the a-Ga₂Zr₂O₇/InAlAs₂ interface was studied in ML-r2SCAN with hybrid band edges (remark: a learned potential made the glass; this method failed a lab check), where its electron barrier equals 1.01 eV.
amorphous Mg2Sm2O5 on 4H-SiC was studied in ML-r2SCAN with hybrid band edges (remark: a learned potential made the glass; this method failed a lab check; 4f levels left out), where its electron barrier equals -0.07 eV.
Within ML-r2SCAN with hybrid band edges, amorphous Sn0.9Zr0.1O2 on monolayer WSe2 (remark: a learned potential made the glass; this method failed a lab check) is found to have an electron barrier of -1.78 eV.
Within ML-r2SCAN with hybrid band edges, amorphous La0.7Y0.3O1.5 on GaAs (remark: a learned potential made the glass; this method failed a lab check) is found to have an electron barrier of 1.89 eV.
Within ML-r2SCAN with hybrid band edges, the a-Si₀.₈Nb₀.₂O₁.₈N₀.₂/4H-SiC interface (remark: a learned potential made the glass; this method failed a lab check) is found to have an electron barrier of 1.24 eV.
the a-Zn₀.₆Ho₀.₄O₁.₂/InAlAs₂ interface was studied in ML-r2SCAN with hybrid band edges (remark: a learned potential made the glass; this method failed a lab check; 4f levels left out), where its electron barrier equals 0.31 eV.
the a-Sr₀.₈Mg₀.₂O/4H-SiC interface was studied in ML-r2SCAN with hybrid band edges (remark: a learned potential made the glass; this method failed a lab check), where its electron barrier equals -0.48 eV.
the a-Nb₀.₈Ca₀.₂O₁.₈₉N₀.₂₁/4H-SiC interface was studied in ML-r2SCAN with hybrid band edges (remark: a learned potential made the glass; this method failed a lab check), where its electron barrier equals -0.45 eV.
Within ML-r2SCAN with hybrid band edges, the a-Hf₀.₆Si₀.₄O₂/InGaAs₂ interface (remark: a learned potential made the glass; this method failed a lab check) is found to have an electron barrier of 3.50 eV.
the a-La₀.₉Ca₀.₁O₁.₄₅/monolayer WSe₂ interface was studied in ML-r2SCAN with hybrid band edges (remark: a learned potential made the glass; this method failed a lab check), where its electron barrier equals 3.07 eV.
Within ML-r2SCAN with hybrid band edges, the a-Ge₀.₈Sc₀.₂O₁.₉/Ge₇Sn interface (remark: a learned potential made the glass; this method failed a lab check) is found to have an electron barrier of 1.89 eV.
Within ML-r2SCAN with hybrid band edges, amorphous Sc0.8Zr0.2O1.6 on Ge (remark: a learned potential made the glass; this method failed a lab check) is found to have an electron barrier of 2.55 eV.
the a-Zn₀.₉B₀.₁O₁.₀₅/4H-SiC interface was studied in ML-r2SCAN with hybrid band edges (remark: a learned potential made the glass; this method failed a lab check), where its electron barrier equals -1.57 eV.
Within ML-r2SCAN with hybrid band edges, the a-Hf₀.₇Ba₀.₃O₁.₇/4H-SiC interface (remark: a learned potential made the glass; this method failed a lab check) is found to have an electron barrier of 0.62 eV.
the a-BO₁.₀₉N₀.₂₇/Ge interface was studied in ML-r2SCAN with hybrid band edges (remark: a learned potential made the glass; this method failed a lab check), where its electron barrier equals 4.59 eV.
Within ML-r2SCAN with hybrid band edges, the a-Hf₀.₉P₀.₁O₂.₀₅/4H-SiC interface (remark: a learned potential made the glass; this method failed a lab check) is found to have an electron barrier of 1.18 eV.